Surrogate-model predictions

[ML-predicted r²SCAN+rVV10] orthorhombic BaPdS2(010)/orthorhombic Ba2PdF6(111) stack: separation work = 0.96 J m⁻²
[ML-predicted r²SCAN+rVV10] Au(001) on YOF(0001) (rhombohedral oxyfluoride structure) (remark: this method failed a lab check: a work of adhesion's change between two substrates): ideal work of separation (W_sep) = 0.47 J m⁻²
[ML-predicted r²SCAN+rVV10] orthorhombic LiB3O5(100)/cubic BaZrO3(110) stack: separation work = 1.5 J m⁻²
[ML-predicted r²SCAN+rVV10] monoclinic Ba2Bi2O5(10-1)/orthorhombic BaBr2(001) stack: separation work = 0.49 J m⁻²
[ML-predicted r²SCAN+rVV10] cubic TaC(100)/rhombohedral RbErS2(10-11) stack (remark: this method failed a lab check: work of separation): separation work = 0.58 J m⁻²
[ML-predicted r²SCAN+rVV10] P63/mmc Tm(0001) on F-43m InSb(111)A (remark: this method failed a lab check: work of separation): separation work = 2.25 J m⁻²
[ML-predicted r²SCAN+rVV10] hexagonal Nb2AlC(0001)/rhombohedral B6P(0001) stack (remark: this method failed a lab check: work of separation): separation work = 5.55 J m⁻²
[ML-predicted r²SCAN+rVV10] Cmc21 Al4CO4(110) on R-3m B6O(0001): separation work = 2.12 J m⁻²
[ML-predicted r²SCAN+rVV10] bcc Cs(110)/rhombohedral KErS2(10-14) stack (remark: this method failed a lab check: work of separation): separation work = 0.56 J m⁻²
[ML-predicted r²SCAN+rVV10] orthorhombic SiSe2(100)/tetragonal Ga2AsP(100) [zincblende (110)] stack: separation work = 0.19 J m⁻²
[ML-predicted r²SCAN+rVV10] Sb(0001) on YB-ended YB2(11−21) (aluminium diboride structure) (remark: this method has passed no lab check, and failed one on pairs that react): ideal work of separation (W_sep) = 0.91 J m⁻²
[ML-predicted r²SCAN+rVV10] full-Heusler Co2MnAl(100)/tetragonal FePt(100) stack: separation work = 5.33 J m⁻²
[ML-predicted r²SCAN+rVV10] NaCl-type PaN(100)/orthorhombic NiSi(111) stack: separation work = 3.04 J m⁻²
[ML-predicted r²SCAN+rVV10] rutile-type RuO2(100)/tetragonal BaSrTi2O6(100) [perovskite (110)] stack (remark: this method failed a lab check: work of separation): separation work = 2.1 J m⁻²
[ML-predicted r²SCAN+rVV10] P6/mmm YCu5(10-10) on P63/mmc MgMoN2(0001) (remark: this method failed a lab check: work of separation): separation work = 2.39 J m⁻²
[ML-predicted r²SCAN+rVV10] Pmmn Cu3Al(100) on Pm-3m AuZn(110): separation work = 2.75 J m⁻²